Machine-learning estimates, not calculations

orthorhombic Sc$_2$Se$_3$(001) covered by orthorhombic Pd$_3$B(001) by ML-estimated r2SCAN+rVV10 (remark: this method failed a lab check: work of separation) -> ideal work of separation (W$_{sep}$) 1.3 J m⁻²